| Formula | Symmetry | Method | CIELAB lightness |
|---|---|---|---|
| As3AlSn5 | No. 15 | ML-r2SCAN | 79 |
| SnIrCa | No. 62 | ML-r2SCAN | 76 |
| Ba9Sr3Ti8Mn4In13 | P3m1 | ML-r2SCAN | 75 |
| InPt5Mg2 | No. 55 | ML-r2SCAN | 86 |
| Zn2Ag2Mg | No. 12 | ML-r2SCAN | 88 |
| CuNiW2 | No. 119 | ML-r2SCAN | 80 |
| Pd3Zr2Mg2 | No. 160 | ML-r2SCAN | 76 |
| Pd2HfYGe2 | No. 194 | ML-r2SCAN | 71 |
| Ga2MgSr8 | No. 12 | ML-r2SCAN | 79 |
| GaIn5MnLa3Ca2 | No. 12 | ML-r2SCAN | 80 |
| SnPt6Mn | No. 123 | ML-r2SCAN | 83 |
| NbCu2Pd | No. 139 | ML-r2SCAN | 79 |
| Cr4AlMn2Si | No. 216 | ML-r2SCAN | 76 |
| ZnPd4Ti3 | No. 166 | ML-r2SCAN | 72 |
| Y2Rh3In5 | Cmc21 | ML-r2SCAN | 77 |
| PdCo4 | No. 87 | ML-r2SCAN | 84 |
| BiZn2PdBa | No. 44 | ML-r2SCAN | 79 |
| Cs3MgAl4Zn4 | Pmmm | ML-r2SCAN | 77 |
| Y6Al4PtRh3N6 | P4/mmm | ML-r2SCAN | 64 |
| Ir2GaIn2Zn15Mn | No. 166 | ML-r2SCAN | 83 |
| Zn2CuZr | No. 216 | ML-r2SCAN | 74 |
| Mg4Co9Ag3 | P63mc | ML-r2SCAN | 82 |
| Ca3GaGe5Pt16 | P4/mmm | ML-r2SCAN | 82 |
| Ga4PtLa | No. 63 | ML-r2SCAN | 83 |